# Properties predicted by machine learning for known or invented materials (not simulated directly)

Lu2Hg (201) (Pnma); ML-r2SCAN+rVV10; workfunction 3.56 eV
melt-quenched amorphous Hf0.48B0.28W0.24; ML-r2SCAN (remark: a learned potential made the glass); ΔEf -0.12 eV/atom
ordered In0.25Al0.75P (P-43m), Mg at the Al position; ML-r2SCAN with HSE06 band edges (remark: further charges may be stable); trap level Et − Ev (0/1-) 0.13 eV
Lu2Os2O7 (Fd-3m), O migration by the vacancy mechanism, charge: -2, path: the easiest; ML-HSE06 on a learned potential's paths; diffusion energy barrier 0.87 eV
Tl2Cu2NiBr6 (P-1); ML-HSE06; predicted Eg 2.35 eV
RbGdCdTe3 (Cmcm); ML-r2SCAN+U; predicted Eg 1.89 eV
glassy Zr0.51Sr0.49O1.51; ML-r2SCAN+rVV10 (remark: a learned potential made the glass); Young's modulus E 83 GPa
glassy silicon lanthanum oxynitride (La/(Si+La) = 0.36, N/(N+O) = 0.25); ML-r2SCAN+rVV10 (remark: a learned potential made the glass); density ρ 4.27 g/cm³
Al0.5In0.5As/GaP, strained to In0.235Ga0.765As (001); ML-HSE06 + spin-orbit coupling (remark: this method failed a lab check); conduction band offset Ec(GaP) − Ec(In0.5Al0.5As) -0.15 eV
amorphous Si32Te17Se51; ML-r2SCAN+D3 (remark: a learned potential made the glass); predicted electronic gap not counting tail states 2.00 eV
Sr2NiSbN (P4/mmm); ML-r2SCAN; formation enthalpy -0.79 eV/atom
glassy Sn0.6Ga0.32Si0.08O1.84; ML-r2SCAN+rVV10 (remark: a learned potential made the glass); density ρ 5.91 g/cm³
RaCa2In6O12 (Cc); ML-r2SCAN; hole mass 5.3 m_e
schafarzikite-type MgSb2O4 (100); ML-r2SCAN+rVV10; surface formation energy 0.64 J m⁻²
tetragonal TiSb2(110)/orthorhombic BaCO3(101) Schottky contact; ML-r2SCAN+rVV10 with HSE06 band edges (remark: this method failed a lab check); electron injection barrier 2.44 eV
Al2AgAu (Pmmm); ML-r2SCAN; intraband plasma energy at the r2SCAN level 7.06 eV